Machine-learning estimates for known or invented materials (not first-principles results)

ML-DFT-r2SCAN run on LaCuIrGa2 (I-4m2) finished: interband ε2 (0.75 eV) = 51
ML-DFT-r2SCAN run on V2NiY (P4/mmm) finished: interband ε2 (0.75 eV) = 43.2